Approximate values from a learned model for known or invented materials (not first-principles results):

formula; symmetry; case; theory; remark; result
(01-11) IrAl2Ge2 surface; P-3m1, #164; -; ML-r2SCAN; -; work function 4.45 eV
a-SiPCaOx (Si:P:Ca = 62:23:15); -; -; ML-r2SCAN+rVV10; a learned potential made the glass; elastic modulus (E) 58 GPa
K0.5Na0.5TaO3/SrSnO3 interface on LaGaO3(001); -; -; an ML model of a dielectric-dependent hybrid + spin-orbit coupling; this method failed a lab check; ΔEc (second layer relative to the first layer) 0.32 eV
(100) TiSi2N4 surface; Pnma, #62; -; ML-r2SCAN; -; ionization energy 5.96 eV
V2MoIn; P4/mmm, #123; -; ML-r2SCAN; -; bulk modulus K 149 GPa
Mg2TiIrO6; R3, #146; calculated at 300 K; ML-r2SCAN; -; phonon thermal conductivity of the isotopically pure crystal 8.9 W/m·K
Be2SiS4; P21, #4; neutral S vacancy (VS), S-rich; ML-r2SCAN+rVV10; -; defect formation energy 3.18 eV
CsCuScF6; P312, #149; -; ML-r2SCAN; -; me* 36 mₑ
copper tantalum telluride (Cu3TaTe4); I-4c2, #120; -; ML-r2SCAN and HSE06; -; εs 8.7
SiGe(110)/MgLa interface; -; -; ML-r2SCAN with HSE06 band edges; this method failed a lab check; ΦBn 0.67 eV
(131) Nb5Co3Ni3Os2W surface; Cmmm, #65; -; ML-r2SCAN; -; work function 4.53 eV
ZrTeSe in bilayer form; -; -; ML-r2SCAN+rVV10; this method failed a lab check; separation work 0.295 J/m^2
K5Mo4AsO16; R-3m, #166; -; ML-r2SCAN; -; εs 9.8
RbCuVO4; P21/c, #14; -; ML-r2SCAN; -; mh 12.4 mₑ
amorphous Sb91Y9 oxide; -; -; ML-r2SCAN; a learned potential made the glass; energy of formation (E_form) -1.90 eV/atom
Er2Si4As3P3C; Pmn21; -; ML-r2SCAN; -; r2SCAN high-frequency relative permittivity 12.0
a-Al-Hf-O-N (cation ratio Al:Hf = 82:18, N/(N+O) = 0.13); -; -; ML-r2SCAN+rVV10; a learned potential made the glass; elastic modulus (E) 166 GPa
Ra9Hg2Se9; Ibam, #72; -; ML-r2SCAN+rVV10; -; formation energy per atom -1.95 eV/atom
Mo–a-ZrO2 interface, with 4.5 interfacial O atoms per nm²; -; -; ML-r2SCAN; a learned potential made the glass; rigid work of separation 2.97 J/m^2
P63/mmc CuScO2(10-10) on I-42m Cu2CdGeSe4(001); -; -; ML-r2SCAN+rVV10 with HSE06 band edges; -; ΔEv (film relative to the substrate) -1.21 eV
Li2BAuO4; I4/mcm, #140; -; ML-HSE06; -; high-frequency dielectric constant 3.69
W2Se3S; P-6m2, #187; neutral S vacancy (VS), S-rich; ML-r2SCAN+rVV10; -; defect formation energy 3.69 eV
amorphous Hf64La23Sr13 oxide; -; -; ML-r2SCAN+rVV10; a learned potential made the glass; formation energy relative to the pure elements -3.71 eV/atom
Ni3Se2(01-12)/Sr2SnS4(100) stack, coincidence cell 2; -; -; ML-r2SCAN+rVV10 with HSE06 band edges; this method failed a lab check; ΦBn 1.67 eV